Approximate values from a learned model for known or invented materials

ML-HSE06 on a learned potential's paths predicts that migration of the Mg interstitial in Mg3MoN4 [Pmn2_1] (ion charge: 2, path: the easiest) has a migration barrier of 0.66 eV.

ML-r2SCAN on a learned potential's paths gives Bi vacancy migration in BiInO3 [Pbcm] (ion charge: 3, path: the easiest) a migration barrier of 2.44 eV.

ML-r2SCAN+rVV10 on a learned potential's paths predicts that migration of the Sb interstitial in Sb4Te3 [R-3m] (path: the easiest) has a migration barrier of 0.55 eV.

ML-HSE06 on a learned potential's paths gives Al vacancy migration in ordered AlAs0.875P0.125 [F-43m] (ion charge: 3, path: the easiest) a migration barrier of 1.99 eV.

ML-HSE06 on a learned potential's paths predicts that Na migration by the vacancy mechanism in NaMg3InTe5 [P213] (charge: 2, path: the easiest) has a migration barrier of 0.67 eV.

ML-HSE06 on a learned potential's paths gives O vacancy migration in B4In6O16Pb [P-1] (ion charge: -2, path: the easiest) a migration barrier of 0.84 eV.

ML-r2SCAN+rVV10 on a learned potential's paths predicts that S vacancy migration in GeS4Y5 [P6_3/mmc] (path: the easiest) has a migration barrier of 2.58 eV.

ML-HSE06 on a learned potential's paths predicts that migration of the Cu interstitial in CuGaO2 [R-3m] (ion charge: 1, path: the easiest) has a migration barrier of 0.11 eV.